Ca4Ag5Ga in P4/mmm, (001) surface by ML-r2SCAN → surface energy 0.7 J m-2
BaAl<sub>4</sub>Ni<sub>3</sub>Ge<sub>5</sub> in P6<sub>3</sub>/mmc, no. 194 by ML-HSE06 → estimated band gap 0.0 eV
BaYFeSe<sub>3</sub> in Pnma, no. 62, (101) surface by ML-r2SCAN+rVV10 → ionization energy 4.0 eV
TmAlO4 in C2/c by ML-PBEsol+U → ε<sub>s</sub> 11
interface of β-Ga<sub>1.75</sub>In<sub>0.25</sub>O<sub>3</sub> with β-Al<sub>0.75</sub>In<sub>0.5</sub>Ga<sub>0.75</sub>O<sub>3</sub>, strained to β-AlGaO<sub>3</sub> (001) by an ML model of a dielectric-dependent hybrid + SOC (remark: this method failed a lab check) → VBO (first layer relative to the second layer) -0.1 eV
CaSiAs<sub>2</sub>S<sub>6</sub> in P2<sub>1</sub>, no. 4 by ML-r2SCAN → electron effective mass 1.2 m₀
Li<sub>3</sub>CaMgGa<sub>4</sub> in Amm2, no. 38 by ML-r2SCAN → estimated band gap 0.0 eV
MnAs<sub>2</sub>Te<sub>4</sub> in C2/m, no. 12 by ML-r2SCAN+rVV10 → shear modulus of elasticity 15 GPa
SiS2 in Ibam, Nb on Si's site by ML-HSE06 (remark: further charges may be stable) → acceptor ionization energy (0/-) 2.9 eV
P4/mmm TiAl(101)/I4/mmm Na<sub>4</sub>OI<sub>2</sub>(001) by ML-r2SCAN+rVV10 with HSE06 band edges (remark: this method failed a lab check) → Schottky barrier to the conduction band 1.3 eV
AlYP<sub>2</sub> in R-3m, no. 166 by ML-r2SCAN, quasi-harmonic to first order → average linear CTE at room temperature (r2SCAN) 11 ppm/K
CuMoH in P-1, no. 2 by ML-r2SCAN → plasma energy 4.3 eV
Th<sub>4</sub>SbTe<sub>3</sub> in P4/mmm, no. 123 by ML-r2SCAN → shear modulus of elasticity 27 GPa
Mn<sub>2</sub>Pt<sub>5</sub>Ge in Pbam, no. 55, (031) surface by ML-r2SCAN → surface energy 1.6 J m-2
KCuHfSe<sub>3</sub> in Cmcm, no. 63, (010) surface by ML-r2SCAN → ionization energy 2.0 eV
Na2ZnTiS4 in I-4, (001) surface plane by ML-r2SCAN → ionization energy 6.0 eV